# Properties predicted by machine learning for real and hypothetical materials (not first-principles results)

At the ML-r2SCAN with HSE06 band edges level, the K_Ba defect in Au3Np2Ba12K3O23 [P2_1, No. 4] (remark: further charges may be stable) shows a transition level above valence band (+1/0) of 0.45 eV.
At the ML-GW (G₀W₀@r2SCAN) level, zirconium lanthanum oxide (Zr2La2O7) [C2/m, No. 12] shows a predicted band gap of 6.25 eV.
According to an ML model of the study of adsorption in HSE06 (starting from r2SCAN's structures), the (0001) surface plane of Co-Ga-Sn compound Co2GaSn2 [P-3m1, No. 164] has an adsorption energy of CO by HSE06 of -1.07 eV.
At the ML-r2SCAN level, CuScO2 [Pna21] shows a static dielectric constant of 12.9.
According to ML-r2SCAN, Ge5O6 [P-31c, No. 163] (at 300 K) has an isotopically pure lattice thermal conductivity of 8.3 W/(m K).
At the ML-r2SCAN+rVV10 level, Pb(001) on Pd2Si(11−21) (Fe2P structure) (remark: this method failed a lab check) shows a work of separation of 1.55 J/m².
According to ML-r2SCAN+U, Co2Al3VP6O24 [P1, No. 1] has a hole mass of 16.6 m_e.
At the ML-r2SCAN level, the (101) surface plane of Ca-In compound CaIn4 [P4/mbm, No. 127] shows a work function of 3.75 eV.
At the ML-r2SCAN level, amorphous (SiO2)0.604(TiO2)0.354(Al2O3)0.042 (remark: a learned potential made the glass) shows a predicted gap with tail states of 3.24 eV.
According to ML-r2SCAN+rVV10, C11H12N2S [P-1] (remark: without LO-TO splitting) has a highest zone-center phonon of 3201 cm-1.
According to ML-r2SCAN+rVV10, amorphous Al2O3–HfO2–BaO (69.5 mol% Al2O3, 16.9 mol% HfO2, 13.6 mol% BaO) (remark: a learned potential made the glass) has a density of 4.16 g/cm³.
At the ML-r2SCAN with HSE06 band edges level, the 4H-SiC(0001)–PdGa interface (remark: this method failed a lab check) shows an electron barrier of 1.60 eV.
At the ML-r2SCAN level, SnKPS4 [P2_1/c, No. 14] (at 300 K) shows an isotopically pure lattice thermal conductivity of 0.40 W/(m K).
According to ML-r2SCAN, the Al-Co-Cu-Pd compound AlCoCuPd [Amm2, No. 38] has a mean linear thermal expansion at 300 K of 12.5 ppm/K.
At the ML-r2SCAN level, AgBO2 [I-42d] shows a bulk modulus of 202 GPa.
At the ML-r2SCAN level, the β-Ga2O3(-201)–YC2 interface shows an interface energy of -2.93 J/m².
At the ML-r2SCAN level, amorphous Co67Ti24Pt9 (remark: a learned potential made the glass) shows a formation energy of -0.15 eV/atom.
According to ML-HSE06+SOC, Al0.3125Ga0.6875As0.875P0.125/Al0.9375Ga0.0625As on GaP(001) (remark: this method failed a lab check) has a hole barrier from the first layer into the second of 0.32 eV.
According to ML-HSE06, LiMnTiO4 [F222] has an electronic permittivity of 4.56.
At the ML-r2SCAN level, neodymium nitride (Nd3N2) [P-3m1, No. 164] shows a formation energy of -1.29 eV/atom.
According to ML-r2SCAN, the V_O× defect in tungsten dioxide (WO2) [P2_1/c, No. 14] (O-rich) has a formation energy of 5.65 eV.
According to ML-r2SCAN+rVV10, amorphous (B2O3)0.454(Ta2O5)0.398(ZrO2)0.148 (remark: a learned potential made the glass) has a formation energy of -2.83 eV/atom.
According to ML-r2SCAN, Pr4Cl5C9 [P-6m2, No. 187] has a resistivity at 300 K of 31.0 μΩ cm.
According to an ML model of a learned potential, amorphous Si0.89Sr0.11O1.75N0.09 has a density of 2.52 g/cm³.
According to ML-r2SCAN+rVV10, the (001) surface plane of HgCuSBr [Pmma, No. 51] has an ionization potential of 5.46 eV.
According to ML-r2SCAN+rVV10 with HSE06 band edges, a CoF2(100)/La4O4Se3(100) junction has a valence offset (film less substrate) of -1.85 eV.
At the ML-r2SCAN level, Sr4Ga5B15Pt2 [P2/m] shows a plasma frequency of 2.61 eV.
According to ML-r2SCAN+rVV10, cesium sodium tin nitride (Cs3Na3Sn3N5) [Pmmn, No. 59] has a formation energy of -0.21 eV/atom.
According to ML-PBEsol, scandium gallium arsenide (Sc2GaAs) [Cmcm, No. 63] has a resistivity at 300 K of 41.8 μΩ cm.
According to ML-r2SCAN, the (10-11) surface plane of lithium strontium ruthenium oxide (LiSr3Ru2O9) [P-3m1, No. 164] has a work function of 4.44 eV.
At the ML-r2SCAN level, W5SiC18 [P3m1, No. 156] shows a formation energy of 0.15 eV/atom.
At the ML-r2SCAN level, scandium indium gold oxide (Sc9In3Au4O5) [Pm, No. 6] shows a resistivity at 300 K of 55 μΩ cm.